crystal & symmetry & case & functional & remark & result \\
\hline
ZrNi6Si6 & P6/mmm, no. 191 & - & ML-r2SCAN & - & plasma frequency 3.4 eV \\
Zn2TiO4 & Pnma & (210) surface, from the bulk band edges & ML-HSE06 & - & ionization energy 8.5 eV \\
Dy3TeO6(BO3) & P6_3, no. 173 & - & ML-r2SCAN & without LO-TO splitting & top optical phonon 1314 cm-1 \\
Ce3Ga4Si6 & P-3m1, no. 164 & - & ML-HSE06 & - & predicted band gap 0.0 eV \\
cubic YNi2(110)/rhombohedral SrNiF6(11-20) & - & - & ML-r2SCAN+rVV10 & this method failed a lab check & work of separation 5.1 J/m² \\
Pr0.9In0.1O1.5/ML MoS2 insulator-semiconductor interface & - & - & ML-r2SCAN with hybrid band edges & a learned potential made the glass; this method failed a lab check; 4f levels left out & electron barrier 3.3 eV \\
Ag4GeIn3 & I4/mmm, no. 139 & - & ML-r2SCAN & - & plasma frequency 7.3 eV \\
B3Zr2Hg2C2N2 (0001) & R-3m, no. 166 & - & ML-PBEsol & - & work function 4.6 eV \\